Surrogate-model predictions

[ML-predicted r2SCAN+rVV10] P6222 NbGe2(10-10) on P6/mmm LaZn5(10-10): work of separation per unit area = 2.95 J/m²